Estimates, from a fitted model

For each compound: ML-estimated E_g [eV]; ML-estimated shear modulus [GPa]; ML-estimated thermal conductivity [W/(m K)]
monoclinic Rb$_{2}$ZnGe$_{3}$Te$_{8}$ (P2$_{1}$/c): 1.13 9.5 0.64
GaMgO(SbO$_{4}$): 4.28 74 6.5
CuCa$_{2}$Sb$_{2}$: 0.58 28.5 1.72
orthorhombic Cs$_{2}$AgCl$_{2}$I (Pnma): 3.72 6.1 0.250
Sr$_{8}$Ga$_{10}$B$_{12}$S$_{41}$: 3.50 21.3 1.45
Ho2Ba2O5: 4.75 50 1.70
B$_{4}$C$_{0.6}$Si$_{0.4}$: 1.81 173 47.7
Rb$_{2}$PtF$_{4}$I$_{2}$: 1.77 9.3 0.79
orthorhombic Zr$_{3}$WN$_{6}$ (Cmc2$_{1}$): 1.90 95 5.2
Li$_{2}$CaV$_{4}$O$_{12}$: 2.84 28.0 2.20
CaSe$_{0.15}$Si$_{0.85}$O$_{3}$: 5.80 44.6 2.32
DyGaS$_{3}$: 2.69 29.7 1.52
Cu2Sn0.59Si0.41S3: 1.41 29.4 1.67
Cd$_{0.44}$Hg$_{0.56}$S: 1.60 16.5 1.53
Sm$_{0.8}$Y$_{0.2}$BS$_{3}$: 2.58 27.7 1.28
DyVS$_{4}$: 1.50 23.2 2.25
Cd12In8Ge17O58: 3.57 50 4.25
GaMo4O8: 1.14 71 5.9
K$_{3}$Yb$_{3}$Nb$_{4}$S$_{16}$: 1.57 17.4 1.33
Ti$_{2}$N$_{2}$O: 1.50 90 7.7
Ba$_{2}$Sr$_{2}$As$_{2}$O: 1.21 27.4 0.91
Sc$_{0.3}$Al$_{1.7}$O$_{3}$: 7.23 119 6.9
Mo0.97Fe0.03S2: 1.80 39.7 66
FeC$_{2}$S$_{2}$N$_{1.8}$Li$_{0.2}$: 3.15 12.5 3.36
potassium magnesium chloride: 7.95 15.5 1.75
MnAsO$_{3}$: 3.54 35.7 3.07
N$_{0.25}$C$_{0.75}$: 2.83 34.5 36.4
Sn0.35Cd0.65Se: 1.25 19.9 0.70
AlTlTe2: 1.27 14.8 0.61
orthorhombic LaCsZnSe$_{3}$ (Cmcm): 2.81 13.3 0.83
LiGa$_{0.75}$Al$_{0.25}$S$_{2}$: 4.05 23.3 4.97
Sr$_{0.25}$CaMg$_{0.75}$ZnN$_{2}$: 2.44 66 3.67